## (101̄)-oriented Ag₂Ge₃Ti₃ surface in P2₁/m, no. 11
ML-r²SCAN results
E_surf: 1.21 J m-2

## (101̄7)-oriented Al₂Gd₃Pt₇ surface in R3̄m, no. 166
ML-r²SCAN results
E_surf: 1.56 J m-2